Values estimated by a neural network (not simulated directly):

ML-HSE06 + SOC run on interface of Cd0.5Zn0.5Se with Cd0.5Mg0.5S0.4375Se0.5625, strained to Zn0.625Cd0.375Se (001) finished: predicted E_g(Cd0.5Mg0.5S0.4375Se0.5625) = 2.57 eV
ML-HSE06 + SOC run on interface of In0.5Al0.125Ga0.375Sb with In0.625Ga0.375As0.8125Sb0.1875, strained to GaSb (001) finished: predicted E_g(In0.625Ga0.375As0.8125Sb0.1875) = 0.156 eV
ML-HSE06 + SOC run on interface of GaSb with GaSb0.9375P0.0625, strained to GaSb (001) finished: predicted E_g(GaP0.0625Sb0.9375) = 0.527 eV
ML-HSE06 + SOC run on interface of In0.4375Al0.25Ga0.3125P with Ga0.4375Al0.5625As, strained to AlP (110) finished: predicted E_g(Al0.5625Ga0.4375As) = 1.35 eV
ML-HSE06 + SOC run on In0.875Ga0.125As/In0.625Al0.375P0.6875Sb0.3125 on GaP0.4375Sb0.5625(001) finished: predicted E_g(In0.625Al0.375P0.6875Sb0.3125) = 1.36 eV
ML-HSE06 + SOC run on interface of GaSb0.0625As0.9375 with In0.4375Ga0.5625As0.9375P0.0625, strained to Sn (110) finished: predicted E_g(In0.4375Ga0.5625As0.9375P0.0625) = 0.108 eV
ML-HSE06 + SOC run on interface of In0.75Al0.25As0.75Sb0.25 with MgTe0.4375S0.5625, strained to InP (001) finished: predicted E_g(MgS0.5625Te0.4375) = 2.71 eV
ML-HSE06 + SOC run on In0.5Ga0.5As/In0.9375Ga0.0625P on InP(110) finished: predicted E_g(In0.9375Ga0.0625P) = 1.35 eV